{"formula": "tetragonal ScAu", "sg": "P4/nmm", "xc": "ML-r2SCAN", "intrinsic resistivity at 300 K [μΩ·cm]": 21.3}
{"formula": "tetragonal PtGa₅", "sg": "P4̄m2", "xc": "ML-r2SCAN", "intrinsic resistivity at 300 K [μΩ·cm]": 27.2}
{"formula": "TbHf3W", "sg": "Pm-3m", "xc": "ML-r2SCAN", "intrinsic resistivity at 300 K [μΩ·cm]": 70}
{"formula": "GePtSb", "sg": "F-43m", "xc": "ML-r2SCAN", "intrinsic resistivity at 300 K [μΩ·cm]": 27.4}
{"formula": "triclinic Ag₁₃In₂", "sg": "P1̄", "xc": "ML-r2SCAN", "intrinsic resistivity at 300 K [μΩ·cm]": 5.4}
{"formula": "HfPm9Nb2C6", "sg": "P31m", "xc": "ML-r2SCAN", "intrinsic resistivity at 300 K [μΩ·cm]": 100}
{"formula": "orthorhombic CaAgGe₂", "sg": "Pnma", "xc": "ML-r2SCAN", "intrinsic resistivity at 300 K [μΩ·cm]": 39.4}
{"formula": "orthorhombic BaTl₃", "sg": "Fddd", "xc": "ML-PBEsol", "intrinsic resistivity at 300 K [μΩ·cm]": 63}
{"formula": "Fe3Rh3Pd2", "sg": "R-3m", "xc": "ML-PBEsol+SOC", "intrinsic resistivity at 300 K [μΩ·cm]": 11.1}
{"formula": "Th3SiGe2Pt3", "sg": "I41md", "xc": "ML-r2SCAN", "intrinsic resistivity at 300 K [μΩ·cm]": 70}
{"formula": "hexagonal HgSe", "sg": "P6₃mc", "xc": "ML-r2SCAN", "intrinsic resistivity at 300 K [μΩ·cm]": 79}
{"formula": "triclinic CrBPd₄Rh", "sg": "P1", "xc": "ML-r2SCAN", "intrinsic resistivity at 300 K [μΩ·cm]": 39.0}
{"formula": "rhombohedral V₃W₃Sn₂", "sg": "R32", "xc": "ML-r2SCAN", "intrinsic resistivity at 300 K [μΩ·cm]": 57}
{"formula": "monoclinic La₈In₃", "sg": "C2/m", "xc": "ML-r2SCAN", "intrinsic resistivity at 300 K [μΩ·cm]": 207}
{"formula": "monoclinic Ca₂LaZn₆", "sg": "C2/m", "xc": "ML-r2SCAN", "intrinsic resistivity at 300 K [μΩ·cm]": 55}
{"formula": "Rh2CdGe", "sg": "P4/mmm", "xc": "ML-r2SCAN", "intrinsic resistivity at 300 K [μΩ·cm]": 9.1}
{"formula": "tetragonal CaY₂Ir₉", "sg": "P4/mmm", "xc": "ML-r2SCAN", "intrinsic resistivity at 300 K [μΩ·cm]": 49}
{"formula": "tetragonal Co₄SiNi₄Ge₂B", "sg": "I4̄m2", "xc": "ML-PBEsol", "intrinsic resistivity at 300 K [μΩ·cm]": 32.1}
{"formula": "monoclinic NiCu₂GeP₄", "sg": "P2₁/c", "xc": "ML-r2SCAN", "intrinsic resistivity at 300 K [μΩ·cm]": 33.7}
{"formula": "cubic Y₃Pt₆Si₂", "sg": "Im3̄m", "xc": "ML-r2SCAN", "intrinsic resistivity at 300 K [μΩ·cm]": 66}
{"formula": "hexagonal Tb₂Mg₄Si₄NiPt₇", "sg": "P6̄2m", "xc": "ML-r2SCAN", "intrinsic resistivity at 300 K [μΩ·cm]": 28.0}
{"formula": "Hf5Ti7AlN10", "sg": "Cmcm", "xc": "ML-r2SCAN", "intrinsic resistivity at 300 K [μΩ·cm]": 60}
{"formula": "tetragonal TiNb₂Se", "sg": "P4/nmm", "xc": "ML-r2SCAN", "intrinsic resistivity at 300 K [μΩ·cm]": 61}
{"formula": "Li3Pd7P4", "sg": "C2/m", "xc": "ML-r2SCAN", "intrinsic resistivity at 300 K [μΩ·cm]": 63}
{"formula": "Gd3Fe2Ru6N4", "sg": "I4/mmm", "xc": "ML-PBEsol", "intrinsic resistivity at 300 K [μΩ·cm]": 40.7}
{"formula": "tetragonal TiPd₅Hg₂", "sg": "I4/mmm", "xc": "ML-PBEsol", "intrinsic resistivity at 300 K [μΩ·cm]": 22.7}
{"formula": "FeIr2Zn", "sg": "P-6m2", "xc": "ML-r2SCAN", "intrinsic resistivity at 300 K [μΩ·cm]": 16.2}
{"formula": "tetragonal LuGd₄Zn₈", "sg": "I4/mmm", "xc": "ML-PBEsol", "intrinsic resistivity at 300 K [μΩ·cm]": 63}
{"formula": "orthorhombic CeVSe₃", "sg": "Cmcm", "xc": "ML-PBEsol", "intrinsic resistivity at 300 K [μΩ·cm]": 186}
{"formula": "cubic Cr₃Fe₂Co₄Sn₂", "sg": "F4̄3m", "xc": "ML-PBEsol", "intrinsic resistivity at 300 K [μΩ·cm]": 115}
{"formula": "LaTi2Ni6B12", "sg": "P-31m", "xc": "ML-r2SCAN", "intrinsic resistivity at 300 K [μΩ·cm]": 34.9}
{"formula": "Hf2Sb", "sg": "I4/mmm", "xc": "ML-r2SCAN", "intrinsic resistivity at 300 K [μΩ·cm]": 37.0}